## C24H20N4 (I-42m, No. 121)
ML-r2SCAN+rVV10 results
formation energy: 0.04 eV per atom

## MnScInS3 (Cmcm)
ML-DFT (r2SCAN) results
electronic permittivity: 8.3

## Ca2HfGeO6 (I4/m, No. 87), (100) facet
ML-DFT (r2SCAN) results
surface energy: 1.39 J/m²

## CrO3 (Ama2, No. 40), P atom occupying a Cr lattice site
ML-hybrid DFT (HSE06) results
remark: further charges may be stable
transition level above valence band (0/-1): 2.31 eV

## SnAsO4·H2O (C2/c, No. 15)
ML-r2SCAN+U and HSE06 results
electronic permittivity: 3.01

## zinc(10-10)/ML platinum disulfide
ML-r2SCAN+rVV10 with HSE06 band edges results
remark: this method failed a lab check
electron barrier: 0.78 eV

## LuBiO3 (Pnma, No. 62), Sn atom occupying a Bi lattice site
ML-r2SCAN with HSE06 band edges results
remark: further charges may be stable
transition level above valence band (0/-1): 1.90 eV

## HfRh on an aluminum phosphide (001) substrate
ML-DFT (r2SCAN) results
interface energy: 0.50 J/m²

## W (Pm-3n, No. 223), dilute P solute
ML-DFT (r2SCAN) results
heat of solution from its element: 0.88 eV

## amorphous Te37Ta26Sr23Si14 oxide
ML-r2SCAN+rVV10 results
remark: a learned potential made the glass
Young's modulus: 56 GPa

## interface between osmium(0001) and sodium tantalate (001) (orthorhombic perovskite structure)
ML-r2SCAN+rVV10 with HSE06 band edges results
electron barrier: 0.59 eV

## Ba2SrWO6 (C2/m, No. 12)
ML-GW (G₀W₀@r2SCAN) results
estimated band gap: 4.88 eV

## a-ITZO (In:Zn:Sn = 73:24:3)
ML-DFT (r2SCAN) results
remark: a learned potential made the glass
static dielectric constant: 15.5

## interface between iron(110) and Al2SiO5(101) (andalusite structure)
ML-r2SCAN+rVV10 with HSE06 band edges results
electron barrier: 2.75 eV

## In0.25Al0.125Ga0.625As/In0.3125Al0.25Ga0.4375P on GaAs(001)
ML-HSE06+SOC results
remark: this method failed a lab check
hole barrier from the first layer into the second: 0.59 eV

## ZnCdBi2Sb2O12 (P42nm, No. 102)
ML-hybrid DFT (HSE06) results
estimated band gap: 1.11 eV

## bilayer CuSr6N6Ag4O2
ML-r2SCAN+rVV10 results
remark: this method failed a lab check
work of separation: 0.415 J/m²

## interface between thallium(0001) and lanthanum aluminate (11−20) (rhombohedral perovskite structure)
ML-r2SCAN+rVV10 results
remark: this method failed a lab check
work of separation: 0.54 J/m²

## IrSn2 on an AlGaN2(000-1) substrate
ML-r2SCAN with HSE06 band edges results
remark: this method failed a lab check
electron barrier: 2.60 eV

## RbAl2Ag3Sn2TeS8 (Imma, No. 74)
ML-DFT (r2SCAN) results
electronic permittivity by r2SCAN: 6.83

## a-Ti-Si-O (cation ratio Ti:Si = 61:39)
ML-DFT (r2SCAN) results
remark: a learned potential made the glass
estimated gap with tail states: 3.03 eV

## La2HfTiO7 (P2/c, No. 13)
ML-DFT (r2SCAN) results
formation energy: -3.72 eV per atom

## ZnTcO3F3 (R3, No. 146)
ML-DFT (r2SCAN) results
electronic permittivity by r2SCAN: 3.19

## CePdSi (Pnma, No. 62), (101) facet
ML-DFT (r2SCAN) results
work function: 2.49 eV

## SrWO4 (I41/a, No. 88), N atom occupying an O lattice site, at the chemical potential limit most favorable to the defect
ML-r2SCAN with HSE06 band edges results
remark: further charges may be stable
formation energy with Fermi level in mid gap: 2.06 eV

## Rb6SnCl8 (R-3, No. 148)
ML-r2SCAN+rVV10 results
estimated band gap: 4.15 eV

## Zr9Sc3UN17 (P2221, No. 17)
ML-DFT (r2SCAN) results
bulk modulus: 203 GPa

## YRh on an In2AsP(001) substrate
ML-DFT (r2SCAN) results
interface energy: -0.58 J/m²

## CdS (P63mc, No. 186), Se atom occupying a S lattice site
ML-hybrid DFT (HSE06) results
remark: further charges may be stable
transition level above valence band (+1/0): 0.01 eV

## Bi3AlO6 (Cmc21, No. 36)
ML-r2SCAN+rVV10 results
estimated band gap: 2.96 eV

## Al0.1875Ga0.8125As/In0.25Ga0.75As0.5P0.5 on GaAs0.125P0.875(001)
ML-HSE06+SOC results
remark: this method failed a lab check
electron barrier from the first layer into the second: -0.07 eV

## Cr2Cu8Si3OsSe15 (P1)
ML-DFT (r2SCAN) results
formation energy: -0.36 eV per atom